Estimated by a model fitted to DFT

HfO2 in Pca21, Re migration by the interstitial mechanism, polar orthorhombic, charge +1; ML-estimated r²SCAN; migration barrier 2.48 eV
rutile SnO2, C_{i} migration, 2+ charge state; ML-estimated HSE06; migration barrier 1.24 eV